Al3Zn6Ru3Pt5 in Cmm2 | ML-r2SCAN | magnitude of the spin polarisation P at the Fermi energy: 1.4 %
Ba2NiCu2N2 in Cmce | ML-PBEsol | magnitude of the spin polarisation P at the Fermi energy: 2.2 %
Co9Si4B2 in I-42m | ML-r2SCAN | magnitude of the spin polarisation P at the Fermi energy: 25.3 %
AmCu6O8Cl in Fm-3m | ML-r2SCAN | magnitude of the spin polarisation P at the Fermi energy: 100.0 %
UMoTe2 in Pnma | ML-r2SCAN | magnitude of the spin polarisation P at the Fermi energy: 1.9 %
La2MgCo2 in P4/mbm | ML-r2SCAN | magnitude of the spin polarisation P at the Fermi energy: 0.1 %
NaCa7Cu6O12Cl4 in Amm2 | ML-r²SCAN+rVV10 | magnitude of the spin polarisation P at the Fermi energy: 4.8 %
Ga5Co6Cu2Ir3Ru4 in Fm-3m | ML-r2SCAN | magnitude of the spin polarisation P at the Fermi energy: 23.1 %